BaOsSb₈F₂₄ (R3m) / ML-HSE06+D3 / estimated band gap 2.91 eV
NbZn₃/Ga₂AsSb(001) / ML-r2SCAN with HSE06 band edges (remark: this method failed a lab check) / electron barrier 0.14 eV
face-centered cubic Au(110) on hexagonal MoTe₂(0001) / ML-r2SCAN+rVV10 (remark: this method failed a lab check) / work of separation 0.90 J/m²
Cu₂GaAlTe₄ (I4̄) / ML-r²SCAN / static dielectric constant 11.8
C₈H₂Cl₅N (P2₁/m), (1 0 2) facet, from the bulk band edges / ML-HSE06 / ionization potential 6.67 eV
KPdPSe₄ (I4/mcm) / ML-r2SCAN+rVV10 / bulk modulus 18.7 GPa
Ti₆GeBi₂PdRh₃ (Pnma) / ML-r²SCAN / shear modulus 46.1 GPa
film of Pt₃Sn(111) on MgF₂(100) / ML-r2SCAN+rVV10 with HSE06 band edges / electron barrier 3.07 eV
La₃AlC (Pm3̄m) / ML-r2SCAN, quasi-harmonic to first order / mean linear thermal expansion at 300 K by r2SCAN 8.3 10⁻⁶/K
InVO₄ (P2/c), H at an interstitial site (Hᵢ), in the growth that favours it most / ML-r2SCAN with HSE06 band edges (remark: further charges may be stable) / formation energy with Fermi level in mid gap -0.49 eV
Rb3SmP2S8 (P21/c), (10-2) surface / an ML model of the study of adsorption in HSE06+D4 (starting from r2SCAN's structures) / adsorption energy of CO by HSE06+D4 -0.32 eV
Cu2CdSiTe4 (I-42m), P on Si's site / ML-r2SCAN+rVV10 with HSE06 band edges (remark: further charges may be stable) / transition level above valence band (0/-1) 0.99 eV
amorphous Si49Hf30Ba21 oxynitride with 48% N / ML-r2SCAN+rVV10 (remark: a learned potential made the glass) / Young's modulus 102 GPa
Ba3Pd2Sn7 (Cmmm) / ML-r²SCAN / bulk modulus 51.3 GPa
tetragonal AuI(001)/rhombohedral MgTiO₃(0001) interface / ML-r2SCAN+rVV10 with HSE06 band edges / valence offset (film less substrate) 1.53 eV
Bi₂SiO₅ (Pnma) / ML-r²SCAN / static dielectric constant 33.7
HoTmPbS₄ (P1) / ML-HSE06 (remark: 4f levels left out) / estimated band gap 2.57 eV
FeRh₄Zn₂Ge (P4/mmm), neutral Rh vacancy (V(Rh)), Rh-rich / ML-r²SCAN / formation energy 1.34 eV
AlGeO₂ (R3̄m), neutral O vacancy (V(O)), O-rich / ML-r²SCAN / formation energy 5.69 eV
BeNb₂O₆ (Pbcn), Nb interstitial (Nbᵢ), in the growth that favours it most / ML-r2SCAN with HSE06 band edges (remark: further charges may be stable) / formation energy with Fermi level in mid gap -2.00 eV
AlAs₁₋ₓSbₓ (x = 0.6875)/In₀.₁₂₅Al₀.₄₃₇₅Ga₀.₄₃₇₅Sb on a (001) InAs substrate / ML-HSE06+SOC (remark: this method failed a lab check) / electron barrier from the first layer into the second 0.15 eV
La4Dy4Cl7O8F (P21/c), La on Cl's site, in the growth that favours it most / ML-r2SCAN with HSE06 band edges (remark: further charges may be stable) / formation energy with Fermi level in mid gap 0.92 eV
BiAl₀.₇₅Lu₀.₂₅O₃–KTa₀.₇₅Nb₀.₂₅O₃ heterointerface (substrate: GdScO₃(001)) / an ML model of a dielectric-dependent hybrid+SOC (remark: this method failed a lab check) / hole barrier from the first layer into the second 0.51 eV
MgAl₂SiN₄ (I4̄2m), interchange of one Al atom and one Mg atom, charge: 0 / ML-r²SCAN / energy to exchange two nearby atoms 0.57 eV